Surrogate-model predictions

| Crystal | Theory | Remark | Result |
|---|---|---|---|
| Y4C5 (100) (Pbam)/GeO2 (110) (P42/mnm) junction | ML-predicted r2SCAN+rVV10 | this method failed a lab check: work of separation | work per unit area to separate the interface into two free surfaces 1.87 J m⁻² |
| Ir3Si4 (100) (Pnma)/RuO2 (100) (P42/mnm) junction | ML-predicted r2SCAN+rVV10 | - | work per unit area to separate the interface into two free surfaces 2.89 J m⁻² |
| Hf2Ge (101) (I4/mcm)/Pt (111) (Fm-3m) junction | ML-predicted r2SCAN+rVV10 | - | work per unit area to separate the interface into two free surfaces 5.17 J m⁻² |
| P63/mcm Hf5Ge3(10-10) on I4/m Zr5Te4(100) | ML-predicted r2SCAN+rVV10 | - | work per unit area to separate the interface into two free surfaces 1.73 J m⁻² |
| film of Mo (110) on valentinite-type Sb2O3 (100) | ML-predicted r2SCAN+rVV10 | this method failed a lab check: a work of adhesion's change between two substrates | reversible work per unit area to separate the interface into two free surfaces 0.87 J m⁻² |
| BeSe (100) (F-43m)/BaGeF6 (01-12) (R-3m) junction | ML-predicted r2SCAN+rVV10 | - | work per unit area to separate the interface into two free surfaces 0.79 J m⁻² |
| film of Nb (110) on FeB-type TiB (210) | ML-predicted r2SCAN+rVV10 | this method has passed no lab check, and failed one on pairs that react | reversible work per unit area to separate the interface into two free surfaces 4.37 J m⁻² |
| NdCd (110) (Pm-3m)/Er (0001) (P63/mmc) junction | ML-predicted r2SCAN+rVV10 | - | work per unit area to separate the interface into two free surfaces 2.19 J m⁻² |
| Ti2AlC (0001) (P63/mmc)/Th2N2Te (103) (I4/mmm) junction | ML-predicted r2SCAN+rVV10 | this method failed a lab check: work of separation | work per unit area to separate the interface into two free surfaces 2.37 J m⁻² |
| ThOTe (001) (P4/nmm)/Sr3P4 (100) (Fdd2) junction | ML-predicted r2SCAN+rVV10 | - | work per unit area to separate the interface into two free surfaces 0.53 J m⁻² |
| Ni (110) (Fm-3m)/MgNb2O6 (010) (Pbcn) junction | ML-predicted r2SCAN+rVV10 | this method failed a lab check: work of separation | work per unit area to separate the interface into two free surfaces 1.71 J m⁻² |
| Pnnm PtGe2(110) on P3121 AlPO4(0001) | ML-predicted r2SCAN+rVV10 | this method failed a lab check: work of separation | work per unit area to separate the interface into two free surfaces 0.92 J m⁻² |
| V2C (110) (Pbcn)/ScNbO4 (010) (P2/c) junction | ML-predicted r2SCAN+rVV10 | this method failed a lab check: work of separation | work per unit area to separate the interface into two free surfaces 2.27 J m⁻² |
| C2/m MgV2O6(10-1) on P63/mmc SrAgP(10-10) | ML-predicted r2SCAN+rVV10 | - | work per unit area to separate the interface into two free surfaces 0.54 J m⁻² |
| Cu (111) (Fm-3m)/Ca2Si (100) (Pnma) junction | ML-predicted r2SCAN+rVV10 | this method failed a lab check: work of separation | work per unit area to separate the interface into two free surfaces 1.44 J m⁻² |
| VIr3 (110) (Pm-3m)/Pd4S (110) (P-421c) junction | ML-predicted r2SCAN+rVV10 | - | work per unit area to separate the interface into two free surfaces 5.16 J m⁻² |
| MoB2 (10-11) (R-3m)/NiAl (111) (Pm-3m) junction | ML-predicted r2SCAN+rVV10 | - | work per unit area to separate the interface into two free surfaces 4.44 J m⁻² |
| Fm-3m Ni(111) on I4/mmm NbGa3(101) | ML-predicted r2SCAN+rVV10 | - | work per unit area to separate the interface into two free surfaces 3.58 J m⁻² |
| La (111) (Fm-3m)/SnO (001) (P4/nmm) junction | ML-predicted r2SCAN+rVV10 | this method failed a lab check: work of separation | work per unit area to separate the interface into two free surfaces 0.93 J m⁻² |
| Hf (10-10) (P63/mmc)/LaZn5 (11-21) (P6/mmm) junction | ML-predicted r2SCAN+rVV10 | - | work per unit area to separate the interface into two free surfaces 3.11 J m⁻² |
| film of Al3Sc (111) on CuAl2-type Ta2Si (101) | ML-predicted r2SCAN+rVV10 | this method has passed no lab check, and failed one on pairs that react | reversible work per unit area to separate the interface into two free surfaces 3.16 J m⁻² |
| Tb (10-10) (P63/mmc)/PtGe2 (010) (Pnnm) junction | ML-predicted r2SCAN+rVV10 | - | work per unit area to separate the interface into two free surfaces 3.11 J m⁻² |
| Mg(0001) on Zr-ended SrZrO3(101) (orthorhombic perovskite structure) | ML-predicted r2SCAN+rVV10 | this method failed a lab check: a work of adhesion's change between two substrates | reversible work per unit area to separate the interface into two free surfaces 0.91 J m⁻² |
| CuAu(101) on YVO4(100) (zircon structure) | ML-predicted r2SCAN+rVV10 | this method failed a lab check: a work of adhesion's change between two substrates | reversible work per unit area to separate the interface into two free surfaces 0.68 J m⁻² |